Ac₃CeRb₄S₈ (R3̄m) by ML-r²SCAN+rVV10 shifted to the HSE06 gap => index of refraction at 589 nm 2.0
Cs3Li3Po2H2S8 (P21/m) by ML-r²SCAN+rVV10 shifted to the HSE06 gap => index of refraction at 589 nm 2.4
C₁₄H₈ZnF₄N₄O₄ (P1̄) by ML-r²SCAN+rVV10 shifted to the HSE06 gap => index of refraction at 589 nm 1.8
ZnBa₂O₂Br₂ (I4/mmm) by ML-r²SCAN+rVV10 shifted to the HSE06 gap => index of refraction at 589 nm 2.0
BaHgAg₂F₈ (F222) by ML-r²SCAN shifted to the HSE06 gap => index of refraction at 589 nm 1.7
Nb₅RbO₁₃ (Pbcm) by ML-r²SCAN shifted to the HSE06 gap => index of refraction at 589 nm 2.1
FeAsCl8 (Pbcm) by ML-r²SCAN+U+rVV10 shifted to the HSE06 gap => index of refraction at 589 nm 1.9
NiAu2F8 (P-1) by ML-r²SCAN+rVV10 shifted to the HSE06 gap => index of refraction at 589 nm 1.8
MoSmN₃ (Ama2) by ML-r²SCAN shifted to the HSE06 gap => index of refraction at 589 nm 3.0
Tl2CrTe3O12 (R-3m) by ML-r²SCAN shifted to the HSE06 gap => index of refraction at 589 nm 2.3
SrP₁₀O₁₅ (Cmce) by ML-r²SCAN+U => index of refraction at 589 nm 1.9
Pb₁₀Mn₅Cs₁₀Br₁₂Cl₁₈ (P1̄) by ML-r²SCAN+U+rVV10 shifted to the HSE06 gap => index of refraction at 589 nm 2.1
Na₂SrSiSe₃S (P1) by ML-r²SCAN+rVV10 shifted to the HSE06 gap => index of refraction at 589 nm 2.2
AlInHgSe₄ (I4̄) by ML-r²SCAN+rVV10 shifted to the HSE06 gap => index of refraction at 589 nm 2.9
CuC8H16S4Cl (I4) by ML-r²SCAN+rVV10 shifted to the HSE06 gap => index of refraction at 589 nm 1.8
MoAgCsCl₆ (P312) by ML-r²SCAN+U+rVV10 shifted to the HSE06 gap => index of refraction at 589 nm 1.8